Formula & Space group & Case & Functional & Heat of solution from its element [eV] \\
\hline
A15 Ta & - & aluminum dissolved at low concentration & ML-DFT-r2SCAN & -0.6 \\
Mo & Im$\bar{3}$m & lanthanum dissolved at low concentration & ML-DFT-r2SCAN & 3.4 \\
Ag & Im$\bar{3}$m & iridium dissolved at low concentration & ML-DFT-r2SCAN & 1.7 \\
Al & Fm-3m & dilute Co solute & ML-DFT-r2SCAN & -0.7 \\
Zr & P6$_{3}$/mmc & titanium dissolved at low concentration & ML-DFT-r2SCAN & 0.3 \\
Sn & R$\bar{3}$m & platinum dissolved at low concentration & ML-r²SCAN+rVV10 & -0.1 \\